Machine-learning estimates, not calculations

According to ML-r2SCAN+rVV10, YSe(100) covered by VB$_2$(10$\bar{1}$2) has an ideal work of separation of 2.3 J/m2.
According to ML-r2SCAN+rVV10, TaAs(001) covered by Fe$_2$B(001) has an ideal work of separation of 5.5 J/m2.
According to ML-r2SCAN+rVV10, Pt$_2$B(0001) covered by Ca(100) has an ideal work of separation of 2.9 J/m2.
According to ML-r2SCAN+rVV10, Sn(100) covered by NdS(100) has an ideal work of separation of 1.2 J/m2.
At the ML-r2SCAN+rVV10 level, P63/mmc Hf3Al3C5(0001) on P63/mmc BN(0001) (remark: this method failed a lab check: work of separation) shows an ideal work of separation of 0.4 J/m2.
According to ML-r2SCAN+rVV10, the Ba(110)/Mo$_2$C(110) (ζ-Fe2N type) interface (remark: this method has passed no lab check, and failed one on pairs that react) has an ideal work of separation of 2.1 J/m2.
According to ML-r2SCAN+rVV10, Sr$_4$As$_2$O(110) covered by Pt$_2$Si(101) (remark: this method failed a lab check: work of separation) has an ideal work of separation of 1.3 J/m2.
At the ML-r2SCAN+rVV10 level, SnTe(100) covered by YAg(100) (remark: this method failed a lab check: work of separation) shows an ideal work of separation of 2.2 J/m2.